ML estimates for real and hypothetical materials:

## monoclinic Ti₂GeWN₆ (space group Pc, No. 7)
ML-r2SCAN meta-GGA results
formation energy from the elements: -0.9 eV atom⁻¹